Estimates for ideal, clean interfaces

Formula, Functional, Remark, Result
cubic Co (100)/trigonal SiTe2 (10-10), ML-predicted r2SCAN+rVV10, -, work of separation per unit area 2.63 J/m2
hexagonal TiB2 (0001)/orthorhombic SrCaGe (001), ML-predicted r2SCAN+rVV10, this method failed a lab check: work of separation, work of separation per unit area 2.18 J/m2
cubic Pt (100)/rhombohedral RbYS2 (10-14), ML-predicted r2SCAN+rVV10, this method failed a lab check: work of separation, work of separation per unit area 1.46 J/m2
Sr(111) on SiC(110) (zinc blende structure), ML-predicted r2SCAN+rVV10, this method failed its lab check, interface separation energy 2.01 J/m2
hexagonal AlB2 (10-12)/tetragonal GdVO4 (110), ML-predicted r2SCAN+rVV10, this method failed a lab check: work of separation, work of separation per unit area 1.27 J/m2
hexagonal Ta5N6 (10-10)/orthorhombic AlGaN2 (100) [wurtzite (11-20)], ML-predicted r2SCAN+rVV10, this method failed a lab check: work of separation, work of separation per unit area 3.22 J/m2
orthorhombic BaGeO3 (001)/hexagonal SrAgP (10-12), ML-predicted r2SCAN+rVV10, -, work of separation per unit area 1.14 J/m2
rhombohedral GaF3 (01-12)/tetragonal Zr3GeO8 (001), ML-predicted r2SCAN+rVV10, -, work of separation per unit area 1.46 J/m2
Rh (111) deposited on aluminium diboride-type MgB2 (10−11), ML-predicted r2SCAN+rVV10, "this method has passed no lab check, and failed one on pairs that react", interface separation energy 4.2 J/m2
Fd-3m LaPt2(111) on I4/mmm Ba4Sb2O(101), ML-predicted r2SCAN+rVV10, this method failed a lab check: work of separation, work of separation per unit area 1.47 J/m2
cubic Pd (110)/orthorhombic RuB2 (110), ML-predicted r2SCAN+rVV10, -, work of separation per unit area 4.1 J/m2
hexagonal Hf (10-11)/rhombohedral AgScO2 (0001), ML-predicted r2SCAN+rVV10, this method failed a lab check: work of separation, work of separation per unit area 3.98 J/m2